Surrogate-model predictions

According to ML-predicted r²SCAN+rVV10, the P-3m1 Co2AlSi2(11-20)/Cmcm Zr3AlN(010) interface has a work of separation of 4.16 J/m². At the ML-predicted r²SCAN+rVV10 level, the Fm-3m Pd(111)/Pnma SrCaSi(001) interface (remark: this method failed a lab check: work of separation) shows a work of separation of 3.03 J/m². At the ML-predicted r²SCAN+rVV10 level, the R-3m LiRhO2(0001)/Pnnm RuAs2(001) interface shows a work of separation of 1.18 J/m². According to ML-predicted r²SCAN+rVV10, I41/amd YSi2(001) on P63/mmc Hf(0001) has a work of separation of 3.88 J/m². According to ML-predicted r²SCAN+rVV10, the Pm-3m TmTl(100)/Pnma IrGe(011) interface has a work of separation of 3.56 J/m². At the ML-predicted r²SCAN+rVV10 level, C2/m TaAs2(10-1) on Fm-3m TaC(100) shows a work of separation of 1.09 J/m². At the ML-predicted r²SCAN+rVV10 level, the P-6m2 ZrTe(10-10)/I4/mmm In(001) interface shows a work of separation of 0.53 J/m². At the ML-predicted r²SCAN+rVV10 level, the P63mc GaN(10-10)/P4/nmm SnO(001) interface shows a work of separation of 0.56 J/m². According to ML-predicted r²SCAN+rVV10, the Pm-3m BaSnO3(100)/R-3 Ba2BiSbO6(10-14) interface has a work of separation of 1.46 J/m². At the ML-predicted r²SCAN+rVV10 level, the Pnma TiB(210)/P6/mmm NbAu2(10-10) interface shows a work of separation of 4.39 J/m². According to ML-predicted r²SCAN+rVV10, the P4/mmm FePt(001)/Fm-3m LaMg3(100) interface has a work of separation of 3.17 J/m². According to ML-predicted r²SCAN+rVV10, the Fm-3m Rh(110)/Pm-3m KMgH3(110) interface (remark: this method failed a lab check: work of separation) has a work of separation of 2.57 J/m².